Estimates, from a fitted model

For each compound: ML-estimated fundamental gap [eV]; ML-estimated total thermal conductivity [W/(m K)]
Ba3Cu3Fe4O12, 1.7, 3.2
Li5GdS4O16, 6.5, 2.3
ZnS0.9Mo0.1O4, 4.3, 2.4
CsPbI1.9Br1.1 (Pnma), 2.0, 0.24
Sr2Ti4O9F2, 3.1, 2.2
CsY2TaO6, 4.6, 1.9
LaO12, 2.3, 1.4
Zn0.74Cd0.26S, 3.2, 5.6
Nb2H15N6Cl7, 3.4, 1.4
HfCd3Cl6O2, 4.2, 0.8
AlAs0.76Sb0.24 (F-43m), 1.8, 24
KTlCl2, 4.3, 0.76
Cs4BiP3Se7, 1.5, 0.42
BH2NBr2, 5.0, 1.5
Bi0.91Sb1.09Te3 (Pnma), 0.16, 1.0
Be3Al6Ag4Se14, 3.1, 1.0
Rb2Zn3Se4, 3.0, 1.1
Sn0.2Bi1.8Se3, 0.49, 0.73
Cs0.94Li0.06RhO2, 1.6, 3.0
PdBr, 1.3, 8
CsSrLi3As2, 1.5, 1.4
Li4.6Fe0.4TeO6, 3.0, 2.9
La3CuYSe7, 1.6, 0.8
RbCdAu3C6N6, 3.8, 1.6
Mg2SbN3, 2.8, 17
Al0.36Ga0.64As, 1.9, 13
Rb1.9Cs0.1AgAuCl6, 1.7, 0.70
LiP3S5, 2.6, 2.2
Se0.08Te0.92, 0.43, 1.2
K2Pd0.75Cu0.25Br4, 1.5, 0.9
Er0.3Tb0.7VO4, 3.5, 6.3
Ti0.04Gd0.96P2, 0.8, 2.6